Estimated by a model fitted to DFT

AlN, Fe–Ge complex (Fe_{Al}–Ge_{Al}) by estimated HSE06 (remark: shallow levels aren't counted) -> transition level above valence band (0/-2) 5.11 eV
α-Al₂O₃, La–Sn complex (La_{Al}–Sn_{Al}) by estimated HSE06 (remark: shallow levels aren't counted) -> transition level above valence band (+3/+2) 0.03 eV
zinc-blende Si₀.₅Ge₀.₅ in F4̄3m, Zn–Mn complex (Zn_{Ge}–Mnᵢ), an ordered alloy by ML-HSE06 (remark: shallow levels aren't counted) -> transition level above valence band (0/-1) 0.88 eV
Si, Fe–N complex (Feᵢ–Nᵢ) by ML-predicted HSE06 (remark: shallow levels aren't counted) -> transition level above valence band (+1/0) 0.55 eV
MgO in Fm-3m, Be on Mg's site next to Br on O's site by ML-predicted HSE06 (remark: shallow levels aren't counted) -> transition level above valence band (+3/+2) 0.17 eV
monoclinic Ga₂O₃, Re–Zn complex (Re_{Ga}–Zn_{Ga}) by ML-estimated HSE06 (remark: shallow levels aren't counted) -> transition level above valence band (+1/0) 2.91 eV
anatase TiO2 in I41/amd, As on O's site next to B on Ti's site by surrogate HSE06 (remark: shallow levels aren't counted) -> transition level above valence band (+2/0) 2.74 eV
monoclinic ZnGaInO₄ in P2/m, Li–W complex (Li_{In}–W_{In}), an ordered alloy by ML-HSE06 (remark: shallow levels aren't counted) -> transition level above valence band (+2/+1) 0.17 eV
zircon-type HfSiO₄, W–Ni complex (W_{Si}–Niᵢ) by estimated HSE06 (remark: shallow levels aren't counted) -> transition level above valence band (+1/0) 4.16 eV
β-Si₃N₄, Ga–Na complex (Ga_{Si}–Na_{Si}) by surrogate HSE06 (remark: shallow levels aren't counted) -> transition level above valence band (0/-1) 1.04 eV
antiferrodistortive TiSrO₃, Mg–Si complex (Mg_{Ti}–Si_{Sr}) by ML-estimated HSE06 (remark: shallow levels aren't counted) -> transition level above valence band (0/-2) 3.11 eV
orthorhombic HfO₂ in Pca2₁, Al–Co complex (Al_{Hf}–Coᵢ) by estimated HSE06 (remark: shallow levels aren't counted) -> transition level above valence band (-1/-2) 5.29 eV
diamond-cubic Ge in Fd-3m, C on Ge's site next to Te on Ge's site by estimated HSE06 (remark: shallow levels aren't counted) -> transition level above valence band (+1/0) 0.5 eV
wurtzite BeO in P63mc, Cu on Be's site next to interstitial vanadium (V, which isn't a vacancy) by ML-predicted HSE06 (remark: shallow levels aren't counted) -> transition level above valence band (-1/-2) 8.33 eV
α-quartz GeO2 in P3121, Al on Ge's site next to Na on Ge's site by surrogate HSE06 (remark: shallow levels aren't counted) -> transition level above valence band (-1/-2) 2.6 eV
hexagonal La2O3 in P-3m1, C on O's site next to interstitial Cl by ML-predicted HSE06 (remark: shallow levels aren't counted) -> transition level above valence band (+1/0) 3.18 eV